Estimates from a network trained on simulations for materials that may not exist (not calculations):

## NaTaS₅ (P2₁/c), Ta/S site exchange, charge: 0
ML-r²SCAN+rVV10 results
formation energy of a close antisite pair: 4.69 eV

## Ba₃Ca₂Zn₂O₁₀ (C2/c)
ML-r2SCAN meta-GGA results
formation enthalpy: -2.18 eV per atom

## Cs₂CeBr₆ (Fm3̄m)
ML-r²SCAN+rVV10 results
effective mass of holes: 2.31 m_e

## CaSnN₂ (I4̄2d), (110)-oriented surface
ML-r²SCAN+rVV10 results
surface energy σ: 1.50 J/m2

## Zr23TiN4O8 (P-6m2)
ML-DFT (PBEsol) results
predicted bandgap energy: 0.00 eV

## LaAgIn2 (I4/mmm)
ML-r2SCAN meta-GGA results
unscreened plasma frequency: 4.16 eV

## CaYInO₄ (Pnma)
ML-r2SCAN meta-GGA results
predicted bandgap energy: 3.40 eV

## ZrRu4P12 (Im-3)
ML-r2SCAN meta-GGA results
K0: 180 GPa